A fitted model's guesses (not first-principles results)

compound	symmetry	system	theory	remark	result
AuCsKLuPo2	Cc	-	ML-r²SCAN+rVV10	-	m_h* 0.94 m₀
Ge2P2Sr	P4_2mc	nitrogen-for-phosphorus substitution (N_P), Δμ at the growth limit of lowest defect ΔH_f	ML-r²SCAN with HSE06 band edges	further charges may be stable	formation energy ΔE_f with the Fermi level at the center of the bandgap 1.72 eV
BiNiSc2	Amm2	-	ML-DFT-r2SCAN	-	formation energy -0.55 eV atom⁻¹
IrGa on AlAs(110)	-	-	ML-DFT-r2SCAN	-	interfacial energy per unit area (γ_int) 0.66 J/m^2